Estimates, from a fitted model

# ML-estimated volume resistivity [μΩ cm]; ML-estimated formation enthalpy [eV/atom]; ML-estimated volume per atom [Å³]; ML-estimated linear thermal expansion coefficient [10⁻⁶/K]; ML-estimated Debye temperature Θ_D [K]
Nb4.77Te3.85Se0.15, 226, -0.47, 21.7, 12, 260
Cr$_{0.9}$Fe$_{0.1}$, 59, 0.07, 12.03, 9, 570
Na$_2$CuPb, 45.9, -0.12, 24.3, 37, 180
Ce2.6Pr0.4InO0.87, 75, -1.41, 25.7, 13, 220
Cu4Ga8Lu, 25.4, -0.26, 15.26, 17, 350
ScPt$_2$Al, 29.1, -1.13, 15.77, 13, 220
Zr2P5Cl, 128, -1.05, 18.25, 10, 410
IrCo$_2$, 12.0, 0.01, 12.24, 11, 410